These calculated values have been blurred a little, so none is exact

{"compound": "diamond (C)", "system": "substitutional tin paired with interstitial hydrogen (Sn_C–H_i)", "method": "approximate hybrid DFT (HSE06)", "binding energy (positive if they attract) (Fermi level at the valence band's top) [eV]": 1.13}
{"compound": "Si", "system": "substitutional carbon paired with substitutional sulfur (C_Si–S_Si)", "method": "approximate hybrid DFT (HSE06)", "binding energy (positive if they attract) (C_Si(0) + S_Si(+1) → C_Si–S_Si(+1)) [eV]": 0.51}
{"compound": "alpha-Al2O3", "system": "carbon-on-aluminum substitution paired with a fluorine-on-oxygen substitution (C_Al–F_O)", "method": "approximate hybrid DFT (HSE06)", "remark": "C_Al–F_O can rearrange into a lower defect", "binding energy (positive if they attract) (C_Al(+1) + F_O(+1) → C_Al–F_O(+2)) [eV]": 0.52}
{"compound": "monoclinic O2Zr", "space_group": "#14", "system": "calcium-on-zirconium substitution paired with a lanthanum-on-zirconium substitution (Ca_Zr–La_Zr)", "method": "approximate hybrid DFT (HSE06)", "remark": "the host may rearrange around Ca_Zr–La_Zr(0); the host may rearrange around Ca_Zr(0)", "binding energy (positive if they attract) (between neutral defects) [eV]": 0.95}
{"compound": "CuAu-I ordered InGaAs2", "space_group": "P-4m2", "system": "Zn on Ga's site next to a vacancy of In, an ordered alloy", "method": "approximate hybrid DFT (HSE06)", "remark": "Zn_Ga–v_In(0) can rearrange into a lower defect; the host may rearrange around Zn_Ga–v_In(0); v_In can rearrange into a lower defect", "binding energy (positive if they attract) (Zn_Ga(-1) + v_In(0) + h⁺ → Zn_Ga–v_In(0)) [eV]": 1}
{"compound": "hexagonal La2O3", "space_group": "#164", "system": "hafnium-on-lanthanum substitution paired with a strontium-on-lanthanum substitution (Hf_La–Sr_La)", "method": "approximate hybrid DFT (HSE06)", "binding energy (positive if they attract) (Hf_La(+1) + Sr_La(0) → Hf_La–Sr_La(+1)) [eV]": -0.03}
{"compound": "AlN", "system": "carbon-on-nitrogen substitution paired with an oxygen-on-nitrogen substitution (C_N–O_N)", "method": "approximate hybrid DFT (HSE06)", "binding energy (positive if they attract) (C_N(+1) + O_N(+1) → C_N–O_N(+2)) [eV]": -0.54}
{"compound": "wurtzite ZnO", "space_group": "P63mc", "system": "Mg on Zn's site next to Sn on Zn's site", "method": "approximate hybrid DFT (HSE06)", "binding energy (positive if they attract) (between neutral defects) [eV]": 0.45}
{"compound": "zinc-blende GeSi", "system": "arsenic-on-silicon substitution paired with interstitial hydrogen (As_Si–H_i), chemically ordered alloy", "method": "approximate hybrid DFT (HSE06)", "remark": "As_Si–H_i can rearrange into a lower defect", "binding energy (positive if they attract) (As_Si(+1) + H_i(+1) → As_Si–H_i(+2)) [eV]": -0.01}
{"compound": "HfO4Si", "space_group": "#141", "system": "fluorine-on-oxygen substitution paired with an oxygen vacancy (F_O–V_O)", "method": "approximate hybrid DFT (HSE06)", "remark": "the host may rearrange around F_O(-1)", "binding energy (positive if they attract) (F_O(-1) + v_O(0) → F_O–v_O(-1)) [eV]": 0}
{"compound": "HfO4Zr", "space_group": "#7", "system": "lanthanum-on-zirconium substitution paired with a magnesium-on-hafnium substitution (La_Zr–Mg_Hf), chemically ordered alloy", "method": "approximate hybrid DFT (HSE06)", "remark": "the host may rearrange around La_Zr–Mg_Hf(+2); the host may rearrange around La_Zr(+1); the host may rearrange around Mg_Hf(+1); a lower state of Mg_Hf(+1) may be missing", "binding energy (positive if they attract) (La_Zr(+1) + Mg_Hf(+1) → La_Zr–Mg_Hf(+2)) [eV]": 1.08}
{"compound": "cubic O3Y2", "system": "interstitial hydrogen paired with interstitial hydrogen (H_i–H_i)", "method": "approximate hybrid DFT (HSE06)", "binding energy (positive if they attract) (Fermi level at the conduction band's bottom) [eV]": -0.3}